Values estimated by a neural network for known or invented materials.

Crystal  Symmetry  Functional  Optical reflectivity R at 633 nm [%]
La2Ca2Au  C2/m, No. 12  ML-r²SCAN  65
La2Pt3SnGe4  P-4m2, No. 115  ML-r²SCAN  53
LaIr2In2B  P4/mmm, No. 123  ML-r²SCAN  44
TbIn2Ge2  P-3m1, No. 164  ML-r²SCAN  56
SrBaIr2  Amm2  ML-r²SCAN  39
Zr7Ta4Cu6As10  P2/m  ML-r²SCAN  49
Rh2AuZn  Cmcm, No. 63  ML-r²SCAN  65
CeCo2Sb  Fm-3m, No. 225  ML-r²SCAN  53
La5YGe4  P4/mmm, No. 123  ML-r²SCAN  50
ScNiAl2  Cmcm  ML-r²SCAN  57
Sc2PdGa3  C2/m, No. 12  ML-r²SCAN  53
LaTiPd6  P4/mmm, No. 123  ML-r²SCAN  59
RhV3S6  P6322  ML-r²SCAN  41
VPdTaAu  C2  ML-r²SCAN  55
GaCu3Pt4Rh8  Cm, No. 8  ML-r²SCAN  75
BaMg2  Imma, No. 74  ML-r²SCAN  65
TaCo2Ru  P4mm  ML-r²SCAN  57
Ca2Hf2Cu  Cmc2_1, No. 36  ML-r²SCAN  57
LaPdZn2  P21/m  ML-r²SCAN  57
Zr3Sc2AuAl3  P-62m, No. 189  ML-r²SCAN  55
CaAuSi2  Cmcm, No. 63  ML-r²SCAN  46
YCo5B2  Immm, No. 71  ML-r²SCAN  60
Ca4Mg3Al  P4/mmm, No. 123  ML-r²SCAN  60
CsCl-type YbTl  -  ML-r²SCAN  61
SrAg2  I4/mmm, No. 139  ML-r²SCAN  66
Cu3ZrGe2  P4/mmm, No. 123  ML-r²SCAN  54
Ca6RhPd5  Cmmm, No. 65  ML-r²SCAN  72
VGa7Cu7Te2Pt22  C2, No. 5  ML-r²SCAN  62
Sc9Ta2TcN12  P-3m1  ML-r²SCAN  52
Y3Ga14Cu4Ag3Au9  R-3m, No. 166  ML-r²SCAN  64
Y4Mg3Pt  P4/mmm, No. 123  ML-r²SCAN  53
Mn3PtSb2  I-42d  ML-r²SCAN  41